# Estimates from a network trained on simulations for real and hypothetical materials (not calculations)

Formula, Symmetry, System, Functional, Result
Ca3RhBi3, P-6m2, (10-13) surface, ML-DFT (r2SCAN), adsorption energy E_ads of F at the r2SCAN level -2.12 eV
Ca3Al4Ge2IrPd5(111) slab, P4/mmm, -, an ML model of the study of adsorption in HSE06+D4 (starting from r²SCAN's structures), ΔE_ads of H (HSE06-D4) -0.71 eV
MgHf2Sb2(110) slab, P4/mbm, -, ML-RPBE, energy of hydrogen adsorption with the revised Perdew–Burke–Ernzerhof (RPBE) functional -0.81 eV
Pd5Be4As(001) slab, P4/mmm, -, an ML model of the study of adsorption in HSE06 (starting from r²SCAN+rVV10's structures), E_ad of O using HSE06 1.24 eV
Pd3Ir2Ge3(0001) slab, R3m, -, an ML model of the study of adsorption in HSE06+D4 (starting from r²SCAN's structures), ΔE_ads of S (HSE06-D4) -0.91 eV
TbMgCo4(110) slab, F-43m, -, an ML model of the study of adsorption in HSE06 (starting from r²SCAN's structures), E_ad of H using HSE06 -0.87 eV
pseudobrookite Ga2TiO5(011) slab, -, -, ML-RPBE, energy of hydrogen adsorption with the revised Perdew–Burke–Ernzerhof (RPBE) functional 0.21 eV
La6Cu5Si2As5(001) slab, Pm, -, an ML model of the study of adsorption in HSE06 (starting from r²SCAN's structures), E_ad of S using HSE06 -2.28 eV